tetragonal As3 Ca1 Ge4 Rh8 Sr4 (I4/mmm); ML-r2SCAN meta-GGA; Im ε_inter at ħω = 1.5 eV 18
orthorhombic Bi1 Pt10 Y1 (Pmmm); ML-r2SCAN meta-GGA; Im ε_inter at ħω = 1.5 eV 33
orthorhombic Au2 Ir3 Rh3 Si2 Sn2 (Pmc21); ML-r2SCAN meta-GGA; Im ε_inter at ħω = 1.5 eV 25
Ti6IrO2 (P-62m); ML-r2SCAN meta-GGA; Im ε_inter at ħω = 1.5 eV 33
hexagonal C2 S1 Sb4 Si1 (P-6m2); ML-r2SCAN meta-GGA; Im ε_inter at ħω = 1.5 eV 10
monoclinic Ga1 In7 Pd10 Pt8 (Pm); ML-r2SCAN meta-GGA; Im ε_inter at ħω = 1.5 eV 28
hexagonal As1 Si2 Sr6 (P-62m); ML-r2SCAN meta-GGA; Im ε_inter at ħω = 1.5 eV 10
rhombohedral Mo2 Nb1 W2 (R-3m); ML-r2SCAN meta-GGA; Im ε_inter at ħω = 1.5 eV 32
ZrTiZnMg (Amm2); ML-r2SCAN meta-GGA; Im ε_inter at ħω = 1.5 eV 28
tetragonal Al6 Mg1 Sr1 (P4/mmm); ML-r2SCAN meta-GGA; Im ε_inter at ħω = 1.5 eV 33
monoclinic Au5 Cu2 La4 (P2/m); ML-r2SCAN meta-GGA; Im ε_inter at ħω = 1.5 eV 19
orthorhombic Nb3 P5 Sn5 Te4 (Imm2); ML-r²SCAN+rVV10; Im ε_inter at ħω = 1.5 eV 16
monoclinic Ag1 Mg1 Sb1 (C2/m); ML-r2SCAN meta-GGA; Im ε_inter at ħω = 1.5 eV 10
La6Mg5Pt (I4/mmm); ML-r2SCAN meta-GGA; Im ε_inter at ħω = 1.5 eV 26
tetragonal Ga3 Mn1 Tc1 Ti12 V12 Y3 (I4/m); ML-r2SCAN meta-GGA; Im ε_inter at ħω = 1.5 eV 29
hexagonal O1 Sr3 Ti5 (P63/mcm); ML-r2SCAN meta-GGA; Im ε_inter at ħω = 1.5 eV 20